Output of a DFT surrogate for possibly hypothetical materials (not simulated directly)

crystal; symmetry; theory; result
NaScS2; R-3m, no. 166; ML-r²SCAN; estimated E_gap 2.11 eV
C11H10N4O3S2; Pbam; ML-r2SCAN+rVV10; average electron effective mass 5.9 m_0